Machine-learning estimates

Ba15SrZr4Ti12O48 in R3m
functional: ML-hybrid DFT (HSE06)
estimated band gap E_g: 4.17 eV